Surrogate-model predictions

Formula; Method; Work of interfacial separation [J m⁻²]
trigonal Pr2O3(0001)/PbI2(0001) [4H polytype]; ML-estimated r2SCAN+rVV10; 0.29